Estimates from a network trained on simulations for real and hypothetical materials:

compound & symmetry & system & functional & remark & result \\
\hline
K$_{2}$TeS$_{4}$ & C2/c & temperature: 300 & ML-r2SCAN & - & isotopically pure average lattice thermal conductivity at 300 K (r2SCAN, BTE) 0.74 W/(m K) \\
alpha-BaCr$_{2}$O$_{7}$ & - & oxygen vacancy diffusion, ion charge: 2, path: the easiest & ML-r²SCAN on a learned potential's paths & - & E$_{mig}$ 0.56 eV \\
Pd(001)/W-terminated W$_{2}$B(001) & - & - & ML-r²SCAN+rVV10 & this method failed a lab check & reversible work per unit area to separate the interface into two free surfaces 5.57 J/m² \\
scheelite-type CaSeO$_{4}$ & - & nitrogen incorporated on the oxygen sublattice & ML-HSE06 & further charges may be stable & acceptor level (0/-) above E$_{v}$ 2.96 eV \\
Pna21 ZnGeN2(010) on R-3c Al2O3(11-23), fit 2 & - & - & ML-r²SCAN+rVV10 with HSE06 band edges & - & valence-band offset (film minus the substrate) 1.66 eV \\
Y$_{3}$Si$_{2}$O$_{8}$Br & Pnma & (010)-oriented surface, from the bulk band edges & ML-r2SCAN & - & valence band maximum below the vacuum level 7.19 eV \\
NaBr(100)/cubic CsPbBr$_{3}$(100) heterojunction & - & - & ML-r²SCAN+rVV10 with HSE06 band edges & - & valence-band offset (film minus the substrate) -2.04 eV \\
Nb$_{3}$Ir–InAlAs$_{2}$(001) interface & - & - & ML-r2SCAN & - & specific interfacial energy 0.89 J/m² \\
amorphous Sc66Si24Ti10 oxide & - & - & ML-r2SCAN & a learned potential made the glass & formation energy E$_{f}$ -3.38 eV per atom \\
SrZnO$_{2}$(001)/GaAs(110) heterojunction & - & - & ML-r²SCAN+rVV10 with HSE06 band edges & - & valence-band offset (film minus the substrate) -2.79 eV \\
VS$_{2}$/1L-MoSi$_{2}$N$_{4}$ contact & - & - & ML-r²SCAN+rVV10 with HSE06 band edges & this method failed a lab check & n-type Schottky barrier height 1.86 eV \\
Ti$_{0.52}$Hf$_{0.48}$O$_{1.607}$N$_{0.262}$ glass & - & - & ML-r²SCAN+rVV10 & a learned potential made the glass & ΔE$_{f}$ -3.23 eV per atom \\
KSiB$_{3}$ & R$\bar{3}$m & - & ML-r2SCAN & - & estimated bandgap energy 2.13 eV \\
LuMgGaO$_{4}$ & Cmcm & (023)-oriented surface & ML-r2SCAN & - & valence band maximum below the vacuum level 6.13 eV \\
YSe on InAlP2(110) & - & - & ML-r²SCAN with HSE06 band edges & this method failed a lab check & n-type Schottky barrier height 1.14 eV \\
junction between Si and Si$_{0.75}$Ge$_{0.25}$ (substrate: Si$_{0.375}$Ge$_{0.625}$(001)) & - & - & ML-HSE06+SOC & this method failed a lab check & conduction-band offset (second layer minus the first layer) 0.20 eV \\